Estimated by a model fitted to DFT

Within ML-r²SCAN+rVV10, a CaSb₂O₆(101̄2)/CaZnF₄(001) stack is found to have an interfacial work of separation of 1.31 J/m^2.